Machine-learning estimates.

Calculations on non-crystalline Ge–Si–Te–S (5 at.% Ge, 16 at.% Si, 53 at.% Te and 26 at.% S) with ML-r2SCAN with HSE06's shift (remark: a learned potential made the glass; this method failed a lab check) yield an estimated Eg (Tauc) of 0.8 eV.
Calculations on non-crystalline Y-Si-Hf-O-N (cation ratio Y:Si:Hf = 60:29:11, N/(N+O) = 0.38) with ML-r2SCAN with HSE06's shift (remark: a learned potential made the glass; this method failed a lab check) yield an estimated Eg (Tauc) of 3.9 eV.
Calculations on amorphous Al49Ga30La21 oxide with ML-r2SCAN with HSE06's shift (remark: a learned potential made the glass; this method failed a lab check) yield an estimated Eg (Tauc) of 5.2 eV.
Calculations on non-crystalline W-Si-Hf-O-N (cation ratio W:Si:Hf = 42:36:22, N/(N+O) = 0.27) with ML-r2SCAN with HSE06's shift (remark: a learned potential made the glass; this method failed a lab check) yield an estimated Eg (Tauc) of 3.5 eV.
Calculations on non-crystalline As–S (6 at.% As and 94 at.% S) with ML-r2SCAN with HSE06's shift (remark: a learned potential made the glass; this method failed a lab check) yield an estimated Eg (Tauc) of 2.5 eV.
With ML-r2SCAN with HSE06's shift, we obtain for non-crystalline SiAlYOx (Si:Al:Y = 43:33:24) (remark: a learned potential made the glass; this method failed a lab check) an estimated Eg (Tauc) of 6.4 eV.
With ML-r2SCAN with HSE06's shift, we obtain for non-crystalline SiAlLuOx (Si:Al:Lu = 38:35:27) (remark: a learned potential made the glass; this method failed a lab check) an estimated Eg (Tauc) of 6.1 eV.
Calculations on non-crystalline Ge–As–Sb (7 at.% Ge, 60 at.% As and 33 at.% Sb) with ML-r2SCAN with HSE06's shift (remark: a learned potential made the glass; this method failed a lab check) yield an estimated Eg (Tauc) of 0.5 eV.